Estimated by a model fitted to DFT

ZrH2(101) [I4/mmm] on PtGe2(110) [Pnnm] by ML-estimated r²SCAN+rVV10 => separation work 1.77 J m⁻²
Ti(0001) [P63/mmc] on MgSc2S4(110) [Fd-3m] by ML-estimated r²SCAN+rVV10 (remark: this method failed a lab check: work of separation) => separation work 2.23 J m⁻²
TiGa3(112) [I4/mmm] on Lu(10-10) [P63/mmc] by ML-estimated r²SCAN+rVV10 => separation work 2.91 J m⁻²
P63/mmc MnSb(10-10) on Pm-3m NiAl(110) by ML-estimated r²SCAN+rVV10 => separation work 2.02 J m⁻²